Estimated by a model fitted to DFT

We ran estimated HSE06 on the Ca-N pair (Ca_Hf–N_O) in hafnia (HfO₂) [Pca2₁, orthorhombic] and found that its pair binding energy for Ca_Hf[2−] + N_O[1−] -> (Ca_Hf–N_O)[3−] (positive if bound) is -0.67 eV.